Output of a DFT surrogate.

We ran ML-PBEsol on an AlCo4TaTi2(10-10) slab (space group P63/mmc) and found that its surface energy is 2.6 J/m2. We ran ML-r2SCAN+rVV10 with HSE06 band edges on the NdCd (111)/AgGaSe2 (110) interface (remark: this method failed a lab check; 4f levels left out) and found that its barrier height Φ_Bn is 0.1 eV. We ran ML-HSE06 on Ba8O24Sb4Zr3 (space group P-3m1) and found that its predicted VBM–CBM gap is 5.0 eV. When Ag5LaSe4 (space group Immm) is calculated with ML-PBEsol, the formation energy from the elements is -0.5 eV per atom. We ran ML-r2SCAN on LiYTi4Ni4Os2 (space group F-43m) and found that its bulk modulus B is 165 GPa. When CaPd6Rh (space group P63/mmc) is calculated with ML-r2SCAN, the free-carrier plasma frequency is 3.7 eV. When Dy4MgNi16W3 (space group Amm2) is calculated with ML-r2SCAN, the resistivity ρ at 300 K is 59 micro-ohm cm. We ran ML-r2SCAN on a B2Co3Sb3(100) slab (space group P21) and found that its surface energy is 0.6 J/m2. We ran ML-r2SCAN+rVV10 on Cs2PdPt2S4 (space group Fmmm) and found that its hole effective mass is 1.7 m₀. We ran ML-r2SCAN on a Bi12Co10Hg4In2Ir5(118) slab (space group I4/mmm) and found that its H adsorption energy (r2SCAN) is -0.4 eV. When the (0001) surface of VCo5Ni4 (space group R-3m) is calculated with ML-r2SCAN, the work function φ is 5.0 eV. When Mn on Ag's site in Ag3AuSe2 (space group I4132) is calculated with ML-r2SCAN with HSE06 band edges (remark: further charges may be stable), the E(0/+) - E_VBM is 0.8 eV. When Th3Zr2Fe3B16 (space group Imm2) is calculated with ML-r2SCAN, the resistivity ρ at 300 K is 32 micro-ohm cm. We ran ML-r2SCAN with HSE06 band edges on ScB2 on top of Si (110), with segregated Pt (remark: this method failed a lab check) and found that its barrier height Φ_Bn is 0.6 eV. We ran ML-r2SCAN on a NiSb2Sn2(20-1) slab (space group C2/m) and found that its work function φ is 4.3 eV. When FeLa15Ni13Pt2 (space group P3m1) is calculated with ML-HSE06, the predicted VBM–CBM gap is 0.0 eV.